According to ML-r²SCAN with HSE06's shift, amorphous Nb91Si9 oxynitride with 5% N (remark: a learned potential made the glass; this method failed a lab check) has a predicted E$_{Tauc}$ of 3.92 eV.
At the ML model of a dielectric-dependent hybrid with spin–orbit coupling level, the junction between Pb$_{0.5}$Ca$_{0.5}$TiO$_3$ and LaScO$_3$, (001) orientation, at the in-plane lattice constant of BaHf$_{0.25}$Ti$_{0.75}$O$_3$ (remark: this method failed a lab check) shows a conduction band offset E$_c$(LaScO$_3$) − E$_c$(Ca$_{0.5}$Pb$_{0.5}$TiO$_3$) of 2.59 eV.
At the ML-optB86b-vdW level, AlMgRbS$_3$ [P2/c, no. 13] shows a ΔE$_f$ of -1.38 eV per atom.
At the ML model of a learned potential level, glassy Mg$_6$Ge$_{24}$Te$_{37}$S$_{33}$ shows a density of 4.13 g/cm^3.
According to ML-r²SCAN with hybrid band edges, the GaN/amorphous Si$_{0.7}$Al$_{0.3}$O$_{1.85}$ interface (remark: a learned potential made the glass; this method failed a lab check) has a conduction band offset (barrier for electrons) of 3.93 eV.
At the ML-r²SCAN level, non-crystalline Co$_{43}$Ni$_{29}$Nb$_{15}$W$_{13}$ (remark: a learned potential made the glass; the modulus is about 15% above a fully relaxed glass's) shows an elastic modulus (E) of 160 GPa.
At the ML-HSE06 level, Ga$_7$Ag$_{16}$TlB$_8$O$_{32}$ [I-4, no. 82] shows a predicted electronic band gap of 1.53 eV.
At the ML-r²SCAN+rVV10 with HSE06 band edges level, substitutional F on the S site in bismuth sulfide [Pnma, no. 62] (in the growth that favours it most) (remark: further charges may be stable) shows a formation energy for E$_F$ in the middle of the band gap of -0.06 eV.
At the ML-HSE06 with spin–orbit coupling level, Si0.0625Ge0.9375/AlAs on GaAs(001) (remark: this method failed a lab check) shows a valence band offset E$_v$(Si$_{0.0625}$Ge$_{0.9375}$) − E$_v$(AlAs) of 1.21 eV.
According to ML-r²SCAN with HSE06's shift, glassy Mg$_{47}$Ga$_{21}$Te$_{12}$S$_{20}$ (remark: a learned potential made the glass; this method failed a lab check) has a predicted E$_{Tauc}$ of 1.82 eV.
At the ML-r²SCAN level, SnCdCaSiP$_4$(010) surface [Pc, no. 7] shows an IP of 4.90 eV.
At the ML-HSE06 level, the (010) surface of Cs2Cu2TiS4 [C2/m] (from the bulk band edges) shows an IP of 3.67 eV.
According to ML-r²SCAN+rVV10, glassy In$_{15}$Ge$_{17}$Se$_{68}$ (remark: a learned potential made the glass) has a formation energy per atom of -0.30 eV per atom.
At the ML-r²SCAN+rVV10 with HSE06 band edges level, the Co(0001)/rutile-structured TiO$_2$(101) interface shows an electron barrier height of 0.54 eV.
At the ML-r²SCAN level, Ta$_3$Se$_2$ [P4/mmm, no. 123] shows a shear modulus G of 40.3 GPa.
According to ML-r²SCAN, Au2InGe [Pmmn] (remark: without LO-TO splitting) has a highest-frequency Γ mode without LO–TO splitting of 169 cm⁻¹.
At the ML-r²SCAN+rVV10 level, HfCs$_3$S$_3$ [C2/m, no. 12] shows a ΔE$_f$ of -1.56 eV per atom.
According to ML-r²SCAN, Zr$_6$BCl$_{14}$ [Cmce, no. 64] has a hole effective mass m$_h$* of 4.3 mₑ.
According to ML-r²SCAN, ordered La$_{13}$Ta$_{1.5}$Nb$_{1.5}$S$_{16}$ [Pmm2, no. 25] has a predicted electronic band gap of 0.00 eV.
At the ML-r²SCAN level, Bi$_2$ZnBa$_2$(310) surface [Cmc2$_1$, no. 36] shows an E$_{surf}$ of 0.46 J/m^2.
According to ML-r²SCAN, amorphous SiO2/HfO2 with an oxide layer of Ce, at 3.6×10¹⁴ cations/cm² (remark: a learned potential made the glass; this method failed a lab check; the HfO2 is largely crystalline) has a ΔV$_{th}$ of -0.486 V.
At the ML-r²SCAN level, BaIr2In5 [Immm] shows a K$_0$ of 65 GPa.
At the ML-r²SCAN+rVV10 level, glassy 68.4SnO$_2$·25.7Al$_2$O$_3$·5.9Ga$_2$O$_3$ (remark: a learned potential made the glass) shows a formation energy per atom of -2.27 eV per atom.
According to ML-r²SCAN, glassy B$_{0.5}$Si$_{0.39}$Ti$_{0.11}$O$_{0.7}$N$_{0.7}$ (remark: a learned potential made the glass) has a static k value of 6.47.
At the ML-r²SCAN+rVV10 level, InCaCsBr$_6$(11-21) surface [P312, no. 149] shows an E$_{surf}$ of 0.21 J/m^2.
At the ML-r²SCAN+rVV10 with HSE06 band edges level, a film of hexagonal MoTe$_2$(0001) on cubic GeTe(110) shows a valence band offset E$_v$(MoTe$_2$) − E$_v$(GeTe) of -0.62 eV.
According to an ML model of the study of adsorption in HSE06 (starting from r²SCAN's structures), the (110) surface of Ag2MgThS4 [I-4] has a H adsorption energy (HSE06) of 0.82 eV.
At the ML-r²SCAN level, a Hf$_5$Sn$_3$/AlN(10-10) Schottky contact shows an interface energy E$_{int}$ of 1.83 J/m^2.
At the ML-r²SCAN+rVV10 level, glassy Si$_{23}$As$_{36}$Se$_{41}$ (remark: a learned potential made the glass) shows a formation energy per atom of -0.16 eV per atom.
At the ML-r²SCAN level, Ca$_9$ZnGe$_{10}$Pt$_6$ [R3m, no. 160] shows a predicted electronic band gap of 0.00 eV.
At the ML-r²SCAN+rVV10 with HSE06 band edges level, a film of orthorhombic Sc$_2$S$_3$(111) on SnSe(010) (Cmcm) shows a valence band offset E$_v$(Sc$_2$S$_3$) − E$_v$(SnSe) of -1.59 eV.
According to ML-r²SCAN with HSE06 band edges, Te on N's site in Li8N2Te [I41md] (remark: further charges may be stable) has a (0/1+) defect level above the top of the valence band of 3.38 eV.